Estimates for ideal, clean interfaces

We ran ML-predicted r2SCAN+rVV10 on TiAl(101) on B-ended AlB2(0001) (aluminium diboride structure) (remark: this method has passed no lab check, and failed one on pairs that react) and found that its W$_{sep}$ is 4.25 J/m².
We ran ML-predicted r2SCAN+rVV10 on hexagonal chromium aluminum carbide (10-10) covered by hexagonal LaZn$_{5}$(10-10) and found that its W$_{sep}$ is 2.1 J/m².
When Pm-3m HoHg(111) on F-43m ZnTe(111)A is calculated with ML-predicted r2SCAN+rVV10 (remark: this method failed a lab check: work of separation), the W$_{sep}$ is 1.8 J/m².
When bcc sodium(110) covered by α-Ga(001) is calculated with ML-predicted r2SCAN+rVV10, the W$_{sep}$ is 1.18 J/m².
We ran ML-predicted r2SCAN+rVV10 on RuAl(110) on Ta3N5(110) (pseudobrookite structure) (remark: this method failed its lab check) and found that its W$_{sep}$ is 2.32 J/m².
When orthorhombic Cs$_{2}$Se$_{3}$(110) covered by tetragonal iron palladium (101) is calculated with ML-predicted r2SCAN+rVV10 (remark: this method failed a lab check: work of separation), the W$_{sep}$ is 1.11 J/m².
We ran ML-predicted r2SCAN+rVV10 on kesterite CZTS(100) covered by tetragonal CuMnAs(001) (remark: this method failed a lab check: work of separation) and found that its W$_{sep}$ is 1.94 J/m².
We ran ML-predicted r2SCAN+rVV10 on orthorhombic zinc silicon nitride (010) covered by trigonal Sb$_{2}$Te(0001) (remark: this method failed a lab check: work of separation) and found that its W$_{sep}$ is 0.61 J/m².
We ran ML-predicted r2SCAN+rVV10 on the interface between beryllium(0001) and TiAl-terminated antiperovskite-type Ti$_{3}$AlC(111) (remark: this method has passed no lab check, and failed one on pairs that react) and found that its W$_{sep}$ is 3.79 J/m².
We ran ML-predicted r2SCAN+rVV10 on P4/mmm K2PtCl4(111) on R-3m MgCN2(01-12) and found that its W$_{sep}$ is 0.34 J/m².
When Pm-3m LuPd(110) on F-43m CdSe(110) is calculated with ML-predicted r2SCAN+rVV10 (remark: this method failed a lab check: work of separation), the W$_{sep}$ is 1.67 J/m².
When cubic Ni$_{3}$Ge(111) covered by cubic yttrium hexaboride (111) is calculated with ML-predicted r2SCAN+rVV10, the W$_{sep}$ is 2.68 J/m².
When cubic gallium phosphide (100) covered by trigonal Sb$_{2}$Te(0001) is calculated with ML-predicted r2SCAN+rVV10 (remark: this method failed a lab check: work of separation), the W$_{sep}$ is 0.44 J/m².
We ran ML-predicted r2SCAN+rVV10 on rock-salt lanthanum bismuthide (100) covered by C15 MgCu$_{2}$(100) and found that its W$_{sep}$ is 1.79 J/m².
When Pm-3m Ni3Si(100) on I-42d CaGeN2(001) is calculated with ML-predicted r2SCAN+rVV10 (remark: this method failed a lab check: work of separation), the W$_{sep}$ is 3 J/m².
When β-Mo$_{2}$N(101) covered by fcc aluminum(100) is calculated with ML-predicted r2SCAN+rVV10, the W$_{sep}$ is 4.42 J/m².
We ran ML-predicted r2SCAN+rVV10 on rhombohedral gallium oxide (0001) covered by hexagonal beryllium(0001) (remark: this method failed a lab check: work of separation) and found that its W$_{sep}$ is 1.24 J/m².
When hexagonal Zr$_{5}$Al$_{3}$C(0001) covered by cubic ruthenium aluminide (111) is calculated with ML-predicted r2SCAN+rVV10, the W$_{sep}$ is 5.02 J/m².
When hexagonal tungsten diselenide (0001) covered by rhombohedral Ag$_{3}$AsSe$_{3}$(11-20) is calculated with ML-predicted r2SCAN+rVV10, the W$_{sep}$ is 0.3 J/m².
When fcc gold(111) covered by C49 zirconium disilicide (001) is calculated with ML-predicted r2SCAN+rVV10, the W$_{sep}$ is 2.53 J/m².
When Pm-3m RuAl(110) on Fm-3m KCl(100) is calculated with ML-predicted r2SCAN+rVV10 (remark: this method failed a lab check: work of separation), the W$_{sep}$ is 0.44 J/m².
When wurtz-stannite Cu$_{2}$HgSiSe$_{4}$(010) covered by rhombohedral sodium lutetium sulfide (0001) is calculated with ML-predicted r2SCAN+rVV10, the W$_{sep}$ is 0.39 J/m².
When cubic rubidium chloride (100) covered by cubic silver bromide (100) is calculated with ML-predicted r2SCAN+rVV10, the W$_{sep}$ is 0.32 J/m².
We ran ML-predicted r2SCAN+rVV10 on half-Heusler ZrCoBi(110) covered by hexagonal niobium diselenide (0001) (remark: this method failed a lab check: work of separation) and found that its W$_{sep}$ is 1.5 J/m².
When P63/mmc PtSn(10-10) on P21/c Co2Al9(101) is calculated with ML-predicted r2SCAN+rVV10, the W$_{sep}$ is 2.32 J/m².
We ran ML-predicted r2SCAN+rVV10 on orthorhombic barium iodide (101) covered by oP$_{10}$-CrB$_{4}$(100) (remark: this method failed a lab check: work of separation) and found that its W$_{sep}$ is 1.32 J/m².
We ran ML-predicted r2SCAN+rVV10 on cubic LuNiSb(100) covered by fcc nickel(100) (remark: this method failed a lab check: work of separation) and found that its W$_{sep}$ is 2.76 J/m².
When tetragonal SrTiN$_{2}$(001) covered by hexagonal PtSb(10-10) is calculated with ML-predicted r2SCAN+rVV10 (remark: this method failed a lab check: work of separation), the W$_{sep}$ is 0.69 J/m².
When orthorhombic BaB$_{2}$Se$_{6}$(001) covered by cubic aluminum arsenide (100) is calculated with ML-predicted r2SCAN+rVV10, the W$_{sep}$ is 0.48 J/m².
We ran ML-predicted r2SCAN+rVV10 on cubic rubidium bromide (100) covered by hexagonal niobium disilicide (10-10) (remark: this method failed a lab check: work of separation) and found that its W$_{sep}$ is 0.71 J/m².
When I4/mmm ZrH2(101) on Fm-3m RbCl(100) is calculated with ML-predicted r2SCAN+rVV10 (remark: this method failed a lab check: work of separation), the W$_{sep}$ is 0.25 J/m².
When trigonal magnesium bromide (0001) covered by orthorhombic molybdenum diphosphide (010) is calculated with ML-predicted r2SCAN+rVV10 (remark: this method failed a lab check: work of separation), the W$_{sep}$ is 0.21 J/m².